These calculated values have been blurred a little, so none is exact.

For reference, the approximate r2SCAN upper limit on E_mig for 3D diffusion for titanium diffusing interstitially in wurtzite gallium(III) nitride (doubly positive, unpaired electrons: 2) (remark: If the spin changes on the way, to 0 unpaired electrons, the barrier in r2SCAN could be as low as 1.26 eV; If the spin changes on the way, to 0 unpaired electrons, the barrier in HSE06 could be as low as 1.52 eV) is about 1.8 eV.
The approximate r2SCAN functional places the upper limit on E_mig for 3D diffusion for the titanium–vacancy pair moving on the hafnium sublattice in polar orthorhombic hafnium dioxide (net charge -4) at about 4.71 eV.
The predicted upper limit on E_mig for 3D diffusion for the zinc–vacancy pair moving on the beryllium sublattice in wurtzite beryllia (doubly negative), using approximate r2SCAN, is 1.0 eV.
Our approximate r2SCAN estimate of the upper limit on E_mig for 3D diffusion for the silicon–vacancy pair moving on the lanthanum sublattice in hexagonal lanthanum(III) oxide (doubly negative) (remark: The lowest form's or the saddle's largest moves, in the smaller cell and then in HSE06, add up to over 0.8 Å, so HSE06's value is less sure) is 3.49 eV.
The table lists the approximate r2SCAN upper bound to the energy barrier for 2D migration in the (0 0 1) plane for manganese diffusing interstitially in ordered crystalline indium gallium zinc oxide (triply positive, unpaired electrons: 4) (remark: In r2SCAN a form with the displaced host atom further from the guest, or the host further rearranged, lies up to 0.1 eV below the lowest compact form) as 1.67 eV.
The upper limit on E_mig for 3D diffusion that approximate r2SCAN assigns to the lanthanum–vacancy pair moving on the titanium sublattice in anatase titania (net charge -5) is about 2.5 eV.
Checked the approximate r2SCAN upper limit on E_mig for 3D diffusion for aluminum diffusing interstitially in tetragonal stannous oxide (triply positive) (remark: The lowest form's or the saddle's largest moves, in the smaller cell and then in HSE06, add up to over 0.8 Å, so HSE06's value is less sure) and got 2.3 eV.
Within the approximate r2SCAN approximation, the upper limit on E_mig for 3D diffusion for Ag migration by the interstitial mechanism in HfSiO4 (I41/amd, zircon-type, charge +1) takes the value about 2.22 eV.
